Predictions of a model fitted to DFT for real and hypothetical materials:

ML-r2SCAN+rVV10 run on Y6AuBi2 (P-62m), (21-30) surface finished: work function = 3.23 eV